Estimated by a model fitted to DFT

Q: What does estimated HSE06 give for a complex of substitutional Sn on the Hf sublattice and a N_i interstitial in monoclinic HfO2 (remark: shallow levels aren't counted)?
A: The ε(+3/+2) − E_V is 1.19 eV.